Estimates, from a fitted model

For each compound: ML-estimated band gap [electron volts]; ML-estimated formation enthalpy [eV/atom]; ML-estimated bulk modulus [GPa]
La0.17Co4Sb9.312As2.328 = 0.23 -0.22 101
Li₃Al₀.₈Ga₀.₂P₂ = 2.5 -0.84 49.3
HoMn₀.₂₅Mg₀.₇₅O₃ = 1.9 -3.23 156
Na₂Mg(SnS₃)₂ [#43] = 2.9 -0.97 26.4
TaBSe₄ = 1.4 -0.62 34.3
As₃ClO₄ = 4.0 -1.26 17.6
NaBr0.03Cl0.97 = 8.2 -2.13 24.9
Cs₀.₉₈Rb₀.₀₂Cd₄In₅Te₁₂ = 1.4 -0.51 21.4